Within ML-r²SCAN+rVV10, the CoAl(110)/CaF2(110) interface (remark: this method failed a lab check) is found to have a work of separation of 0.53 J/m^2.
an Ag2LuSe2(0001) slab (P63/mmc, no. 194) was studied in ML-r²SCAN+rVV10, where its vacuum work function equals 4.43 eV.
a Hf3SnO8(001) slab (P-1, no. 2) (from the bulk band edges) was studied in ML-r2SCAN, where its ionization energy equals 7.35 eV.
the amorphous SiO2/HfO2 interface modified by an oxide layer of 50 at.% La and 50 at.% W on a cation basis was studied in ML-r2SCAN (remark: a learned potential made the glass; this method failed a lab check; the HfO2 is largely crystalline), where its change in threshold voltage equals -0.418 V.
The (110) surface of MgZn4S5 (Cmc21) was studied in ML-r²SCAN+rVV10, where its surface energy equals 0.62 J/m^2.
Ag(O2)F (C2221, no. 20) was studied in ML-HSE06, where its estimated energy band gap equals 2.24 eV.
A dilute Zn solute in Ta (Im-3m) was studied in ML-r2SCAN, where its ΔH_sol (elemental solute reference) equals 0.28 eV.
Mn2BiPrS4 (Pbcn, no. 60) was studied in ML-r²SCAN+rVV10, where its formation enthalpy equals -1.26 eV atom⁻¹.